Surrogate-model predictions

ML-r2SCAN+rVV10 gives a hexagonal PdTe(10-11)/B2 SmRh(110) stack a work of separation of 2.05 J/m².
ML-r2SCAN+rVV10 predicts that P63/mmc Be(0001) on Pmn21 Ag3AsS4(010) (remark: this method failed a lab check: work of separation) has a work of separation of 1.46 J/m².
ML-r2SCAN+rVV10 predicts that a cubic Mg$_2$Sn(111)/rhombohedral Sr$_2$NI(0001) stack has a work of separation of 0.3 J/m².
ML-r2SCAN+rVV10 gives a B2 SmRh(111)/cubic LaCd(111) stack a work of separation of 2.81 J/m².
ML-r2SCAN+rVV10 predicts that a hexagonal Tb(0001)/hexagonal LiPd(10-10) stack has a work of separation of 3.34 J/m².
ML-r2SCAN+rVV10 predicts that a hexagonal Cd(10-10)/anticotunnite Cs$_2$S(100) stack (remark: this method failed a lab check: work of separation) has a work of separation of 0.42 J/m².
ML-r2SCAN+rVV10 gives Ce(001) deposited on Ti-terminated Ti$_2$SC(0001) (remark: this method has passed no lab check, and failed one on pairs that react) a work of separation of 2.81 J/m².
ML-r2SCAN+rVV10 predicts that cubic KI (100) on a hexagonal BaNiO₃ (11-20) substrate has a work of separation of 0.61 J/m².
ML-r2SCAN+rVV10 predicts that a hexagonal Hf$_5$Si$_3$(10-10)/cubic YB$_{12}$(100) stack has a work of separation of 4.59 J/m².
ML-r2SCAN+rVV10 gives a body-centered cubic W(100)/cubic V$_3$Ge(100) stack a work of separation of 5.44 J/m².
ML-r2SCAN+rVV10 predicts that a hexagonal YCu$_5$(10-10)/CsCl-type TiRe(100) stack has a work of separation of 4.04 J/m².
ML-r2SCAN+rVV10 gives a hexagonal Re(0001)/hexagonal YGa$_2$(11-20) stack a work of separation of 3.61 J/m².
ML-r2SCAN+rVV10 gives a hexagonal WC(11-20)/trigonal Sm$_2$O$_2$S(01-11) stack (remark: this method failed a lab check: work of separation) a work of separation of 1.73 J/m².
ML-r2SCAN+rVV10 predicts that a B1 CdO(100)/cubic BAs(110) stack has a work of separation of 1.44 J/m².
ML-r2SCAN+rVV10 predicts that an orthorhombic SrH$_2$(001)/orthorhombic YCuS$_2$(100) stack has a work of separation of 1.05 J/m².
ML-r2SCAN+rVV10 predicts that Pm-3m CoGa(110) on P63/mmc Re(0001) has a work of separation of 4.22 J/m².
ML-r2SCAN+rVV10 gives a cubic SrS(100)/cubic MgSe$_2$(100) stack a work of separation of 0.38 J/m².
ML-r2SCAN+rVV10 predicts that a tetragonal Nb$_3$B$_2$(111)/monoclinic HgCdO$_2$(11-1) stack (remark: this method failed a lab check: work of separation) has a work of separation of 3.86 J/m².
ML-r2SCAN+rVV10 gives Immm LiC(101) on Im-3 IrSb3(110) a work of separation of 0.76 J/m².
ML-r2SCAN+rVV10 gives P-3m1 Zr5Te6(10-11) on Im-3m Na(110) a work of separation of 0.75 J/m².
ML-r2SCAN+rVV10 predicts that Cmcm TiSi2(021) on P-3m1 SnS2(0001) (remark: this method failed a lab check: work of separation) has a work of separation of 1.51 J/m².
ML-r2SCAN+rVV10 gives a face-centered cubic Al(111)/cubic LaPb$_3$(100) stack a work of separation of 1.53 J/m².
ML-r2SCAN+rVV10 predicts that a cubic V$_3$Sb(110)/orthorhombic LaYO$_3$(100) stack (remark: this method failed a lab check: work of separation) has a work of separation of 2.38 J/m².
ML-r2SCAN+rVV10 predicts that a cubic KCl(100)/hexagonal K$_3$Sb(0001) stack has a work of separation of 0.22 J/m².
ML-r2SCAN+rVV10 gives a tetragonal Mn$_2$Au(001)/cubic SrTiO$_3$(110) stack (remark: this method failed a lab check: work of separation) a work of separation of 1.7 J/m².
ML-r2SCAN+rVV10 gives a rutile-type IrO$_2$(110)/cubic ZrMo$_2$(111) stack a work of separation of 5.13 J/m².
ML-r2SCAN+rVV10 gives an orthorhombic Nb$_2$C(100)/trigonal Se(10-10) stack (remark: this method failed a lab check: work of separation) a work of separation of 3.78 J/m².
ML-r2SCAN+rVV10 predicts that an anti-ThCr2Si2-type Gd$_2$BiO$_2$(001)/rhombohedral SrCN$_2$(11-20) stack (remark: this method failed a lab check: work of separation) has a work of separation of 1.43 J/m².
ML-r2SCAN+rVV10 predicts that a tetragonal NbAs(001)/tetragonal Ta$_2$Ni(110) stack has a work of separation of 5.01 J/m².
ML-r2SCAN+rVV10 gives a tetragonal ScVO$_4$(101)/tetragonal BaAu$_2$O$_4$(112) stack a work of separation of 1.39 J/m².
ML-r2SCAN+rVV10 gives a cubic Laves phase MgCu$_2$(111)/3C-Ag(100) stack a work of separation of 2.38 J/m².
ML-r2SCAN+rVV10 predicts that a cubic LuS(100)/orthorhombic OsAs$_2$(010) stack (remark: this method failed a lab check: work of separation) has a work of separation of 1.99 J/m².